Compound, Method, Remark, Tensile modulus [GPa]
amorphous Ge12Sb88, ML-r²SCAN+rVV10, a learned potential made the glass, 33
amorphous titanium niobium lanthanum zirconium oxide (Ti0.59Nb0.22La0.11Zr0.08O2.055), ML-r²SCAN+rVV10, a learned potential made the glass, 108
amorphous Fe74B23P3, ML-r²SCAN, a learned potential made the glass; the modulus is about 15% above a fully relaxed glass's, 183
a-Si34.1Mg1.4O54.2N10.3, ML-r²SCAN+rVV10, a learned potential made the glass, 93
"a-H-C-O-Si (28 at.% C, 19 at.% O and 16 at.% Si, balance H, 2.290 g/cc)", ML-r²SCAN+rVV10, a learned potential made the glass, 118
a-Bi44.9O30.9N24.3, ML-r²SCAN+rVV10, a learned potential made the glass, 42
a-Hf21.6Zn20.7O45.6N12.1, ML-r²SCAN+rVV10, a learned potential made the glass, 125
amorphous germanium aluminum zirconium silicon oxide (Ge0.42Al0.24Zr0.2Si0.14O1.88), ML-r²SCAN+rVV10, a learned potential made the glass, 85
amorphous lanthanum tantalum oxide (La0.71Ta0.29O1.79), ML-r²SCAN+rVV10, a learned potential made the glass, 84
amorphous Ge23Se57Sb20, ML-r²SCAN+rVV10, a learned potential made the glass, 19
amorphous Zr79C16O5 at 2.501 g/cm³, ML-r²SCAN+rVV10, a learned potential made the glass, 107
a-Al21.1Hf12.1La9.9O29N27.9, ML-r²SCAN+rVV10, a learned potential made the glass, 131